Estimates for ideal, clean interfaces

Calculations on tetragonal FePt(001) grown on cubic Co2FeSi(100) with ML-predicted r²SCAN+rVV10 yield a work of separation W_sep of 7.25 J m⁻².
With ML-predicted r²SCAN+rVV10, we obtain for hexagonal MnSb(10-11) grown on tetragonal NbAs(101) a work of separation W_sep of 2.27 J m⁻².
With ML-predicted r²SCAN+rVV10, we obtain for the YPO4(100)–Ba(110) interface (remark: this method failed a lab check: a work of adhesion's change between two substrates) a work of separation W_sep of 0.94 J m⁻².
With ML-predicted r²SCAN+rVV10, we obtain for P-3m1 Ag2F(01-11) on P63/mmc PdTe(10-10) a work of separation W_sep of 0.87 J m⁻².
With ML-predicted r²SCAN+rVV10, we obtain for hexagonal Pm(0001) grown on cubic Nb3Au(111) a work of separation W_sep of 3.17 J m⁻².
With ML-predicted r²SCAN+rVV10, we obtain for orthorhombic Cu2SnTe3(010) grown on cubic Nb3Au(110) a work of separation W_sep of 2.66 J m⁻².
With ML-predicted r²SCAN+rVV10, we obtain for Im-3m V(110) on P63/mmc CuS(0001) a work of separation W_sep of 4.98 J m⁻².
Calculations on cubic LiF(100) grown on tetragonal AlInP2(112) [zincblende (110)] with ML-predicted r²SCAN+rVV10 yield a work of separation W_sep of 0.43 J m⁻².
Calculations on F-43m CuI(100) on Ima2 Sr2In2O5(100) with ML-predicted r²SCAN+rVV10 yield a work of separation W_sep of 1.66 J m⁻².
Calculations on cubic Ir(110) grown on orthorhombic Sr3As4(010) with ML-predicted r²SCAN+rVV10 (remark: this method failed a lab check: work of separation) yield a work of separation W_sep of 2.69 J m⁻².
Calculations on the quartz-type GeO2(0001)–Na(110) interface with ML-predicted r²SCAN+rVV10 (remark: this method failed a lab check: a work of adhesion's change between two substrates) yield a work of separation W_sep of 0.77 J m⁻².
Calculations on Pmmn TaNi3(010) on P212121 BaGeO3(001) with ML-predicted r²SCAN+rVV10 (remark: this method failed a lab check: work of separation) yield a work of separation W_sep of 1.6 J m⁻².
With ML-predicted r²SCAN+rVV10, we obtain for cubic TiTc(111) grown on rhombohedral CaCN2(01-12) (remark: this method failed a lab check: work of separation) a work of separation W_sep of 1.33 J m⁻².
With ML-predicted r²SCAN+rVV10, we obtain for Pnma Pt2Ge3(100) on Fm-3m NbN(100) a work of separation W_sep of 2.08 J m⁻².
Calculations on Sn(100) on Ta2Si(101) (CuAl2 structure) with ML-predicted r²SCAN+rVV10 (remark: this method has passed no lab check, and failed one on pairs that react) yield a work of separation W_sep of 2.34 J m⁻².
With ML-predicted r²SCAN+rVV10, we obtain for tetragonal PbTiO3(100) grown on rhombohedral Sb2Te3(0001) a work of separation W_sep of 0.36 J m⁻².
Calculations on orthorhombic RuP2(010) grown on orthorhombic Ca3VN3(010) with ML-predicted r²SCAN+rVV10 yield a work of separation W_sep of 1.21 J m⁻².
Calculations on cubic MgSe2(100) grown on tetragonal Sr4As2O(101) with ML-predicted r²SCAN+rVV10 yield a work of separation W_sep of 0.86 J m⁻².
With ML-predicted r²SCAN+rVV10, we obtain for hexagonal SrAg5(11-21) grown on rhombohedral ZnSnF6(01-12) (remark: this method failed a lab check: work of separation) a work of separation W_sep of 0.97 J m⁻².
Calculations on P-6m2 WC(11-20) on P-6m2 ZrTe(10-11) with ML-predicted r²SCAN+rVV10 yield a work of separation W_sep of 3.98 J m⁻².
Calculations on hexagonal LaGa2(10-11) grown on cubic NiMnSb(100) with ML-predicted r²SCAN+rVV10 yield a work of separation W_sep of 2.64 J m⁻².
With ML-predicted r²SCAN+rVV10, we obtain for cubic TiC(100) grown on cubic SiC2N4(100) (remark: this method failed a lab check: work of separation) a work of separation W_sep of 0.88 J m⁻².
Calculations on monoclinic ZrTe3(001) grown on tetragonal In(001) with ML-predicted r²SCAN+rVV10 yield a work of separation W_sep of 0.57 J m⁻².
Calculations on orthorhombic GeSe(100) grown on tetragonal CuInTe2(001) with ML-predicted r²SCAN+rVV10 yield a work of separation W_sep of 0.27 J m⁻².